Estimated by a model fitted to DFT

Fm-3m Pt(111) on I4/mmm In(001); ML-r2SCAN+rVV10; work per unit area to separate the interface into two free surfaces 3.06 J m⁻²
HgCdO2(11-1) on Li2ZrF6(10-10); ML-r2SCAN+rVV10; work per unit area to separate the interface into two free surfaces 0.64 J m⁻²
Sn(100) bonded to Ga2O3(0001) (corundum structure); ML-r2SCAN+rVV10 (remark: this method failed a lab check: a work of adhesion's change between two substrates); reversible work per unit area to separate the interface into two free surfaces 0.8 J m⁻²
P63/mmc Zr(0001) on Cmcm ZrSi2(021); ML-r2SCAN+rVV10; work per unit area to separate the interface into two free surfaces 3.69 J m⁻²
Pnnm CuSe2(101) on Pbcn FeAl3Si2(001); ML-r2SCAN+rVV10; work per unit area to separate the interface into two free surfaces 2.49 J m⁻²
Ti3Se4(10-10) on TiSi(110); ML-r2SCAN+rVV10; work per unit area to separate the interface into two free surfaces 1.71 J m⁻²
Cu3Au(110) on Pd2B(010); ML-r2SCAN+rVV10; work per unit area to separate the interface into two free surfaces 2.93 J m⁻²
Zr5Te4(100) on LaGaO3(001); ML-r2SCAN+rVV10 (remark: this method failed a lab check: work of separation); work per unit area to separate the interface into two free surfaces 1.08 J m⁻²
NbSe2(0001) on Pd4Se(100); ML-r2SCAN+rVV10; work per unit area to separate the interface into two free surfaces 1.61 J m⁻²
Mg(0001) on YCo5(11-21); ML-r2SCAN+rVV10; work per unit area to separate the interface into two free surfaces 2.67 J m⁻²
MgAg(100) on Ca3GeO(121); ML-r2SCAN+rVV10 (remark: this method failed a lab check: work of separation); work per unit area to separate the interface into two free surfaces 1.36 J m⁻²
Pbcn FeAl3Si2(001) on I4/mmm Sr3Ti2O7(001); ML-r2SCAN+rVV10 (remark: this method failed a lab check: work of separation); work per unit area to separate the interface into two free surfaces 1.49 J m⁻²
MgF2(110) on NaLuS2(0001); ML-r2SCAN+rVV10; work per unit area to separate the interface into two free surfaces 0.46 J m⁻²
Dy(10-10) on RbLuS2(10-14); ML-r2SCAN+rVV10 (remark: this method failed a lab check: work of separation); work per unit area to separate the interface into two free surfaces 0.97 J m⁻²
Ni3Ge(111) on Sr4P2O(110); ML-r2SCAN+rVV10 (remark: this method failed a lab check: work of separation); work per unit area to separate the interface into two free surfaces 0.9 J m⁻²
NiAl(110) bonded to C(111) (diamond structure); ML-r2SCAN+rVV10 (remark: this method failed its lab check); reversible work per unit area to separate the interface into two free surfaces 1.17 J m⁻²